These calculated values have been blurred a little, so none is exact.

For the pairing energy (energy cost of separating the pair) for neutral pair from neutral constituents of the hydrogen–oxygen complex (Hᵢ–O_S) in tungstenite (WS₂) (P6₃/mmc, hexagonal), approximate HSE06 yields 0.84 eV.
With exchange and correlation described by approximate HSE06, the pairing energy (energy cost of separating the pair) for neutral pair from neutral constituents for the carbon–boron complex (C_As–B_Ga) in zinc blende GaAs is -0.7 eV.
Q: What is the approximate HSE06 pairing energy (energy cost of separating the pair) for neutral pair from neutral constituents for the vacancy–silicon complex (V_N–Si_B) in c-BN (remark: v_N can rearrange into a lower defect)? A: 5.39 eV.
Applied to the boron–boron complex (B_N–B_N) in hexagonal BN, approximate HSE06 gives the pairing energy (energy cost of separating the pair) for neutral pair from neutral constituents as 3.2 eV.
